Machine-learning estimates, not calculations

crystal	space group	system	functional	result
wurtzite GaN	-	1NN complex of the Cl interstitial with the Hf-on-Ga substitution	estimated HSE06	binding energy for E_F pinned at the conduction band's bottom 0.99 eV
rutile SnO2	P42/mnm	one C atom in place of a host O atom with N at a site normally held by O as its nearest neighbour	ML-predicted HSE06	binding energy when E_F lies at the conduction band's bottom 1.62 eV
4H-SiC	-	Ta on Si's site next to interstitial N	ML-HSE06	equilibrium binding energy at the valence band's top -0.01 eV
alpha-quartz GeO2	P3121	nearest-neighbour pair of Mg on the Ge sublattice and Y at a site normally held by Ge	surrogate HSE06	binding energy (positive if they attract) (Fermi level at mid-gap) 1.3 eV
monoclinic ZrO2	-	In at a site normally held by Zr paired with La occupying one Zr site at nearest-neighbour distance	estimated HSE06	equilibrium binding energy at the conduction band's bottom -0.03 eV
silicon	-	Be_i interstitial paired with a manganese atom at an interstitial site	ML-predicted HSE06	pair binding energy for a Fermi level at mid-gap 1.17 eV
zinc-blende SiGe	-	complex of Sn at a site normally held by Ge and a single Be interstitial at nearest-neighbour separation, an ordered alloy	ML-estimated HSE06	complex binding energy with E_F at the conduction band's bottom 0.19 eV
In0.5Ga0.5As, with In and Ga in alternate (001) planes (the real alloy is mostly random)	-	O_As-Sc_Ga pair	ML-predicted HSE06	binding energy in the neutral charge state 0.68 eV
MgO	Fm-3m	Be_Mg substitutional defect adjacent to a single Be atom replacing Mg	ML-HSE06	charge-conserving binding energy for Be_Mg(+1) + Be_Mg(+1) → Be_Mg–Be_Mg(+2) 0.42 eV
diamond (C)	-	complex of Sc at a C site and a F atom at an interstitial site	ML-HSE06	energy lowering upon pairing, Sc_C(-1) + F_i(-1) → Sc_C–F_i(-2) -0.35 eV
molybdenite (MoS2)	P63/mmc	In on Mo's site next to Mg on Mo's site	ML-HSE06	binding energy (positive if they attract) (Fermi level at the valence band's top) 0.65 eV
h-BN	P63/mmc	F on N's site next to a vacancy of B	estimated HSE06	pair binding energy at total charge 0 5.05 eV
cubic Sc2O3	Ia-3	extra Cl atom between lattice sites paired with one F atom in place of a host O atom at nearest-neighbour distance	ML-estimated HSE06	association energy for F_O(+1) + Cl_i(+1) → F_O–Cl_i(+2) -0.03 eV
Hf0.5Zr0.5O2 in hafnia's polar orthorhombic form, with Hf and Zr in alternate (001) planes	-	Ti at a site normally held by Hf immediately neighbouring an extra Li atom between lattice sites	ML-predicted HSE06	binding energy of the complex formed via Ti_Hf(-1) + Li_i(+1) → Ti_Hf–Li_i(0) 0.61 eV
zinc-blende GaAs	-	1NN complex of a single Mg atom replacing Ga with C on the As sublattice	surrogate HSE06	binding energy evaluated at the valence band's top -0.15 eV
wurtzite AlN	P63mc	one Ta atom in place of a host Al atom and one Zn atom in place of a host Al atom on neighbouring sites	estimated HSE06	binding energy (positive if they attract) (Ta_Al(0) + Zn_Al(-1) → Ta_Al–Zn_Al(-1)) 0.15 eV
diamond-cubic Ge	Fd-3m	single As atom replacing Ge immediately neighbouring Pd occupying one Ge site	estimated HSE06	stabilization energy of the pair in As_Ge(+1) + Pd_Ge(-1) → As_Ge–Pd_Ge(0) 0.6 eV
InGaZnO4	P2/m	Ga on Zn's site next to Ge on Zn's site, an ordered alloy	surrogate HSE06	binding energy at E_F = the conduction band's bottom -0.71 eV
monoclinic HfO2	P21/c	complex of an extra Hf atom between lattice sites and the La-on-Hf substitution at nearest-neighbour separation	ML-HSE06	binding energy (attraction positive) for La_Hf(-1) + Hf_i(+4) → La_Hf–Hf_i(+3) 1.45 eV
bixbyite In2O3	Ia-3	Na at a site normally held by In paired with the F_O substitutional defect at nearest-neighbour distance	surrogate HSE06	equilibrium binding energy at mid-gap 1.35 eV
β-Ga2O3	-	complex of Ge at a Ga site and a N atom at an interstitial site	estimated HSE06	binding energy (positive if they attract) (Fermi level at the conduction band's bottom) 0.63 eV
rhombohedral LaAlO3	-	extra Cl atom between lattice sites and one Sn atom in place of a host Al atom on neighbouring sites	ML-estimated HSE06	equilibrium binding energy at the conduction band's bottom 0.39 eV
hexagonal La2O3	-	complex of substitutional N on the O sublattice and an extra, interstitial Mn atom	ML-estimated HSE06	binding energy (positive if they attract) (N_O(+1) + Mn_i(+3) → N_O–Mn_i(+4)) 0.84 eV
wurtzite ZnO	P63mc	complex of In replacing a Zn atom and an Y_Zn substitution	ML-HSE06	binding energy (positive if they attract) (In_Zn(+1) + Y_Zn(+1) → In_Zn–Y_Zn(+2)) -0.46 eV
Cu2O	Pn-3m	B on Cu's site next to interstitial C	estimated HSE06	binding energy (positive if they attract) (B_Cu(+1) + C_i(0) → B_Cu–C_i(+1)) 2.18 eV
anatase TiO2	I41/amd	C on Ti's site next to Sn on Ti's site	ML-predicted HSE06	binding energy, neutral complex from neutral partners 0.21 eV
zinc-blende InP	-	Zr on In's site next to a vacancy of P	surrogate HSE06	binding energy for all-neutral constituents 0.87 eV
α-quartz SiO2	-	Sc_Si-V_Si complex	ML-estimated HSE06	binding energy (positive if they attract) (Sc_Si(0) + v_Si(0) → Sc_Si–v_Si(0)) 2.88 eV
bulk 2H-WSe2	-	Ba_W-N_Se pair	surrogate HSE06	binding energy at E_F = mid-gap 0.7 eV
zinc-blende ZnTe	-	nearest-neighbor pair of a Zr_Zn substitution and Sr in place of one Zn atom	ML-estimated HSE06	binding energy in the neutral charge state 0.09 eV
α-Al2O3	R-3c	nearest-neighbour configuration of the Ta_Al substitutional defect and the S_O substitutional defect	ML-estimated HSE06	E_B (neutral) 0.58 eV
zinc-blende ZnS	F-43m	substitutional Ba on the Zn sublattice next to Mo replacing a Zn atom	surrogate HSE06	binding energy (positive if they attract) (Ba_Zn(0) + Mo_Zn(-1) → Ba_Zn–Mo_Zn(-1)) 0.07 eV